| crystal | symmetry | system | method | remark | result |
|---|---|---|---|---|---|
| PdCrTe6 | P-1 | - | ML-DFT-r2SCAN | - | reflectance (633 nm) 58.0 % |
| C15H13ClSe2O | P21 | - | ML-r2SCAN + spin-orbit coupling | - | r2SCAN gap with the coupling 2.80 eV |
| Hf1 La1 Ta1 | P4/nmm | - | ML-DFT-r2SCAN | - | lowest plasmon 14.3 eV |
| Al5FeCuGe3Ru4 | Cm | - | ML-r2SCAN+rVV10 | - | states at Fermi level 0.181 per eV per atom |
| Pnma Ni2Si(100) on Pm-3m Mg3NF3(100) | - | - | ML-r2SCAN+rVV10 with HSE06 band edges | this method failed a lab check | hole barrier 3.07 eV |
| Al1 N7 O2 Si5 Sr1 | P1 | - | ML-DFT-r2SCAN | - | hole Frohlich coupling 6.2 |
| N3 Sb1 Sr2 | Cmc21 | - | ML-rev-vdW-DF2 | - | predicted least direct gap 1.29 eV |
| Au4 Ba4 Te12 U1 Y3 | P-1 | - | ML-r2SCAN+rVV10 | - | distance to the next conduction band 0.16 eV |
| K2B12H12 | Fm-3 | - | ML-DFT-r2SCAN | - | distance to the next conduction band 0.93 eV |
| Cr6MnLa(BO3)6 | Cm | - | ML-r2SCAN+U | - | lead of parallel spins over the best other order -32 meV per magnetic atom |
| Na2Ir(BO3)2 | R-3m | - | ML-DFT-r2SCAN | - | distance to the next conduction band of its spin 2.46 eV |
| Al1 Ge1 Lu1 Te4 | I-4 | temp. 300 K | ML-r2SCAN+rVV10 | - | median speed (heat carriers) 1.34 km/s |
| C8H8FN3O2S | P-1 | - | ML-r2SCAN+rVV10 shifted to the HSE06 gap | - | refractive index at 589 nm 1.80 |
| MnTe | F-43m | - | ML-DFT-HSE06 | - | refractive index 2.45 |
| Ni2Co3O8 | P21/c | - | ML-r2SCAN+U | - | states at Fermi level with spin-orbit coupling 0.161 per eV per atom |
| Cu3VS2Se2 | Cmm2 | - | ML-DFT-r2SCAN | - | largest shear thickness coupling k2 1.1 % |